Estimates from a network trained on simulations for possibly hypothetical materials (not calculations):

In0.8125Al0.1875P/ZnS0.25Se0.4375Te0.3125 interface, strained to GaAs (001)
functional: ML-HSE06 + spin-orbit coupling
remark: this method failed a lab check
ΔEv (In0.8125Al0.1875P relative to ZnS0.25Se0.4375Te0.3125): -0.04 eV

PrRhS3 (space group R-3)
functional: ML-DFT-HSE06
ion-clamped dielectric constant: 9.9

CaF6Ge (space group R-3), neutral missing Ge atom (v(Ge)), germanium-rich environment
functional: ML-DFT-r2SCAN
defect formation energy: 14.86 eV

CaO4Zn3 (space group Cm), Ni substitutional on Zn (Ni(Zn)), in the growth regime where the defect forms most readily
functional: ML-r2SCAN with HSE06 band edges
remark: further charges may be stable
formation energy with the Fermi level at midgap: 0.48 eV

MgWO4 (space group C2), interstitial W, in the growth that favours it most
functional: ML-r2SCAN with HSE06 band edges
remark: further charges may be stable
formation energy with the Fermi level at midgap: 0.27 eV

In0.125Al0.6875Ga0.1875N/In0.125Al0.875N on GaN(0001)
functional: ML-HSE06 + spin-orbit coupling
remark: this method failed a lab check
ΔEc (In0.125Al0.875N relative to In0.125Al0.6875Ga0.1875N): 0.24 eV

ice XI (H2O)
functional: ML-DFT-HSE06
estimated band gap: 7.44 eV

Zr4Rh3Co (space group I4/mmm)
functional: ML-DFT-r2SCAN
bulk elastic modulus: 163 GPa

Ga2SnTi3 (space group P4/mmm), (1 1 0) surface
functional: an ML model of the study of adsorption in HSE06 (starting from r2SCAN's structures)
HSE06 adsorption energy of OH: -1.34 eV

Ba4Lu2TiO9 (space group C2)
functional: ML-r2SCANh
remark: without LO-TO splitting
highest-frequency Γ mode without LO–TO splitting: 694 1/cm

BrLa2S5Sb (space group Pnma), (1 1 1) surface
functional: ML-DFT-r2SCAN
E_vac − E_VBM: 5.73 eV

Al0.75Ga0.25Sb/In0.8125Ga0.1875As on InP0.9375As0.0625(110)
functional: ML-HSE06 + spin-orbit coupling
remark: this method failed a lab check
ΔEv (Al0.75Ga0.25Sb relative to In0.8125Ga0.1875As): 0.50 eV

La3GaO6 (space group Cmc21)
functional: ML-r2SCAN+rVV10
formation energy from the elements: -3.40 eV per atom

I4/mmm La2BiO2(101) deposited on Fm-3m CaO(100), coincidence cell 2
functional: ML-r2SCAN+rVV10 with HSE06 band edges
remark: this method failed a lab check
Ec − EF at the interface: 2.32 eV

Ba2P2O6 (space group P21/c), O vacancy
functional: ML-r2SCAN+rVV10 with HSE06 band edges
remark: further charges may be stable
donor level (0/+) above Ev: 1.90 eV

Bi4NiCu2 (space group R-3m)
functional: ML-DFT-r2SCAN
ħω_p: 5.90 eV